Estimated by a model fitted to DFT

{"compound": "zinc-blende GaP", "space_group": "F-43m", "system": "Li occupying one Ga site as a nearest neighbour of Na on the Ga sublattice", "method": "ML-HSE06", "remark": "shallow levels aren't counted", "-2/-3 level relative to the VBM [eV]": 1.09}
{"compound": "bulk 2H-MoS2", "system": "V_Mo-O_i pair", "method": "surrogate HSE06", "remark": "shallow levels aren't counted", "-1/-2 thermodynamic level (from VBM) [eV]": 0.88}
{"compound": "beta-Ga2O3", "system": "Na atom occupying a Ga site next to a Sr atom occupying a Ga site", "method": "surrogate HSE06", "remark": "shallow levels aren't counted", "transition level above valence band (0/-1) [eV]": 1.21}
{"compound": "rutile GeO2", "space_group": "P42/mnm", "system": "S on the O sublattice directly beside a single Cu interstitial", "method": "surrogate HSE06", "remark": "shallow levels aren't counted", "transition level above valence band (+3/+2) [eV]": 0.35}